Rough figures, taken from calculations and perturbed at random

crystal & space group & system & functional & remark & result \\
\hline
bixbyite Y2O3 & - & Al_{Y}-Zr_{Y} pair & approximate HSE06 & - & (+/0) charge transition level above the VBM 5.46 eV \\
monoclinic Hf1 O4 Zr1 & Pc, monoclinic & Sr_{Hf}-W_{Hf} pair, ordered alloy & approximate HSE06 & some electrons of Sr_Hf–W_Hf(-5) may be the host's own; Sr_Hf–W_Hf(-5) may not be converged; some electrons of Sr_Hf–W_Hf(-6) may be the host's own; Sr_Hf–W_Hf(-6) may not be converged & (5−/6−) charge transition level above the VBM 5.35 eV \\
tungstenite (WS2) & P6_3/mmc, hexagonal & Cl_{S}-V_{S} pair & approximate HSE06 & - & complex binding energy (neutral defects, > 0 is attractive) 0.8 eV \\
4H-SiC & P63mc & interstitial C next to interstitial C & approximate HSE06 & - & (+/0) charge transition level above the VBM 0.85 eV \\
bulk 2H-MoS2 & - & interstitial As (As_{i}) diffusion, singly positive, unpaired electrons: 2 & approximate HSE06 & r2SCAN's barrier changed by -0.21 eV from the smaller supercell to the larger, so it may not be converged in the cell's size; If the spin changes on the way, to 0 unpaired electrons, the barrier in r2SCAN could be as low as 0.26 eV; If the spin changes on the way, to 0 unpaired electrons, the barrier in HSE06 could be as low as 0.18 eV & migration barrier in the (0 0 1) plane 0.55 eV \\
α-Al2O3 & - & C_{Al}-Mg_{Al} pair & approximate HSE06 & C_Al–Mg_Al(-4) has rearranged away from the named sites; the host may rearrange around C_Al–Mg_Al(-4); C_Al–Mg_Al(-4) may not be converged; the host may rearrange around C_Al(-3) & complex binding energy (C_{Al}′′′ + Mg_{Al}′ -> (C_{Al}-Mg_{Al})′′′′, > 0 is attractive) -0.49 eV \\
diamond cubic Si & Fd-3m, cubic & Ge_{Si}-Te_{Si} pair & approximate HSE06 & - & complex binding energy (Ge_{Si}^{×} + Te_{Si}^{••} -> (Ge_{Si}-Te_{Si})^{••}, > 0 is attractive) -0.07 eV \\
romarchite (SnO) & - & In_{Sn}-In_{Sn} pair & approximate HSE06 & - & complex binding energy (In_{Sn}′ + In_{Sn}′ -> (In_{Sn}-In_{Sn})′′, > 0 is attractive) 0.61 eV \\
wurtzite GaN & - & In_{Ga}-N_{i} pair & approximate HSE06 & - & complex binding energy (In_{Ga}^{×} + N_{i}^{••} -> (In_{Ga}-N_{i})^{••}, > 0 is attractive) 0 eV \\
zincblende BAs & - & interstitial Br (Br_{i}) diffusion, singly positive & approximate HSE06 & - & three-dimensional migration energy 1.09 eV \\
rutile TiO2 & - & interstitial Ga (Ga_{i}) diffusion, triply positive & approximate r2SCAN & - & migration barrier height along [0 0 1] 0.07 eV \\
monoclinic HfO2 & - & C_{O}-Sr_{Hf} pair & approximate HSE06 & the host may rearrange around C_O–Sr_Hf(+1) & (2+/+) charge transition level above the VBM 3.13 eV \\
rutile GeO2 & - & interstitial In (In_{i}) diffusion, triply positive & approximate r2SCAN & In r2SCAN a form with the displaced host atom further from the guest, or the host further rearranged, lies up to 0.5 eV below the lowest compact form & migration barrier height along [0 0 1] 1.23 eV \\
ZnSe & F-43m & Cd migration by the vacancy mechanism, zinc-blende, on Zn's site, paired with a vacancy of Zn, charge -2 & approximate r2SCAN & - & three-dimensional migration energy 0.99 eV \\
monoclinic Ga1 In1 O4 Zn1 & P2/m, monoclinic & F_{O}-N_{O} pair, ordered alloy & approximate HSE06 & the host may rearrange around N_O(+2) & complex binding energy (F_{O}^{•} + N_{O}^{••} -> (F_{O}-N_{O})^{•••}, > 0 is attractive) -0.79 eV \\
hexagonal BN & - & Be_{B}-Be_{B} pair & approximate HSE06 & - & (−/2−) charge transition level above the VBM 1.8 eV \\